Predictions of a model fitted to DFT for real and hypothetical materials (not first-principles results)

compound	symmetry	functional	formation energy per atom [eV atom⁻¹]
NaCa3La3Cd6As6Se5	P3m1, no. 156	ML-r²SCAN	-1.31